Zr13ScMo2N19 (zirconium scandium molybdenum nitride) (space group P1) by ML-r²SCAN => Poisson ratio 0.26
Ta-W-Ir compound TaWIr6 (space group P4/mmm) by ML-r²SCAN => Poisson ratio 0.24
Y8P3As4 (space group C2/m) by ML-r²SCAN => Poisson ratio 0.22
Sn3SbAs (space group R3m) by ML-r²SCAN+rVV10 => Poisson ratio 0.26
ZrTe2S (space group P2_1/m) by ML-r²SCAN+rVV10 => Poisson ratio 0.25
Hg2At3O7 (space group P-1) by ML-r²SCAN+U => Poisson ratio 0.31
Ca2Bi2O5 (calcium bismuth oxide) (space group P2_1/m) by ML-r²SCAN => Poisson ratio 0.27
Nd-Rh-Sn compound NdRhSn (space group P-62m) by ML-r²SCAN => Poisson ratio 0.35